These calculated values have been blurred a little, so none is exact

compound	space group	system	theory	remark	result
m-HfO2	-	C on O's site next to Y on Hf's site	approximate HSE06	-	-2/-3 level relative to the VBM 3.22 eV
rutile SnO2	-	Al on Sn's site next to Nb on Sn's site	approximate HSE06	-	binding energy for E_F pinned at the valence band's top -0.45 eV
α-Al2O3	-	complex of a Mg_Al substitution and Ti on the Al site	approximate HSE06	-	binding energy (positive if they attract) (Mg_Al(-1) + Ti_Al(0) → Mg_Al–Ti_Al(-1)) -0.3 eV
wurtzite GaN	-	Al on Ga's site next to Sn on Ga's site	approximate HSE06	-	pair binding energy for a Fermi level at mid-gap -0.06 eV
YOF	R-3m	interstitial Cr diffusion, rhombohedral, charge +3, unpaired electrons: 3	approximate r2SCAN	r2SCAN's barrier changed by +0.56 eV from the smaller supercell to the larger, so it may not be converged in the cell's size; In r2SCAN the search met a form with two or more host atoms on other elements' sites, 2.6 eV under the path's top	migration barrier (within the (0 0 1) plane) 3.24 eV
Hf0.5Zr0.5O2 in hafnia's polar orthorhombic form, with Hf and Zr in alternate (001) planes	-	Ta substituting for Hf in the first coordination shell of N occupying one O site	approximate HSE06	some electrons of N_O–Ta_Hf(-5) may be the host's own; N_O–Ta_Hf(-5) may not be converged; some electrons of Ta_Hf(-4) may be the host's own	complex binding energy with E_F at the conduction band's bottom -0.55 eV
4H-SiC	P63mc	vacancy of C next to a vacancy of Si	approximate HSE06	-	ε(-1/-2) measured down from the conduction band edge 0.64 eV
β-Ga2O3	C2/m	hydrogen interstitial	approximate HSE06	at or just beyond a band edge in HSE06	transition level above valence band (+1/-1) 4.35 eV
zinc-blende GaP	-	1NN complex of O substituting for P with a vacant P site	approximate HSE06	the host may rearrange around O_P–v_P(+2); O_P–v_P can rearrange into a lower defect; v_P can rearrange into a lower defect	binding energy (Fermi level at the valence band's top) -0.16 eV
β-Si3N4	-	nearest-neighbor pair of a missing Si atom and a C atom occupying a Si site	approximate HSE06	C_Si–v_Si(+2) can rearrange into a lower defect; the host may rearrange around C_Si–v_Si(+2); C_Si–v_Si(+1) can rearrange into a lower defect; the host may rearrange around C_Si–v_Si(+1); C_Si–v_Si can rearrange into a lower defect	ε(+2/+1) measured down from the conduction band edge 5.77 eV
monoclinic ZrO2	P21/c	La replacing a Zr atom	approximate HSE06	the host may rearrange around La_Zr(+1); the host may rearrange around La_Zr(+2)	+2/+1 charge-state transition energy above the VBM -0.35 eV
quartz (SiO2)	P3221	N_O substitution beside aluminum replacing a silicon atom	approximate HSE06	-	reaction energy gain for Al_Si(-1) + N_O(0) → Al_Si–N_O(-1) -0.18 eV
zinc-blende SiGe	-	single B atom replacing Si as a nearest neighbour of B on the Si sublattice, an ordered alloy	approximate HSE06	B_Si–B_Si(-2) can rearrange into a lower defect; B_Si(-1) can rearrange into a lower defect	binding energy (positive if they attract) (Fermi level at the conduction band's bottom) -0.22 eV
zinc-blende GaAs	-	N_As-O_As complex	approximate HSE06	-	binding energy with the Fermi level at the valence band's top 0.12 eV
hexagonal La2O3	-	interstitial H adjacent to a single N atom replacing O	approximate HSE06	-	binding energy associated with N_O(-1) + H_i(-1) → N_O–H_i(-2) -0.31 eV
anatase TiO2	-	N_O-N_O complex	approximate HSE06	a level of N_O–N_O may be missing	thermodynamic +2/-2 level above the valence band 2.97 eV
w-AlN	-	Si on Al's site next to a vacancy of N	approximate HSE06	Si_Al–v_N(+4) may not be converged	CBM-referenced depth of ε(+4/+2) 5.17 eV
CuAu-type InGaAs2	-	V_In defect and one Sn atom in place of a host In atom side by side, an ordered alloy	approximate HSE06	Sn_In–v_In can rearrange into a lower defect; v_In can rearrange into a lower defect	pair binding energy for a Fermi level at the valence band's top 0.61 eV
zircon, ZrSiO4	-	P substituting for Si beside a La atom occupying a Zr site	approximate HSE06	-	reaction energy gain for La_Zr(-1) + P_Si(+1) → La_Zr–P_Si(0) 0.59 eV
rhombohedral LiTaO3	-	interstitially diffusing As in the +3 charge state	approximate r2SCAN	-	migration barrier (in all three dimensions) 3.3 eV
silicon	-	complex of a N_Si substitution and an extra, interstitial C atom	approximate HSE06	-	binding energy (attraction positive) for N_Si(0) + C_i(0) → N_Si–C_i(0) 3.19 eV
fcc Pt	-	Zr on Pt moving with a neighbouring V_Pt	approximate r2SCAN	-	migration energy (in all three dimensions) 1.76 eV
2H-WSe2	P63/mmc	tungsten vacancy beside niobium on the tungsten site	approximate HSE06	-	distance of the -1/-2 level below the conduction band 0.13 eV
bcc Nb	-	N atom at an interstitial site	approximate r2SCAN	-	energy barrier for diffusion (excluding formation) (in all three dimensions) 1.3 eV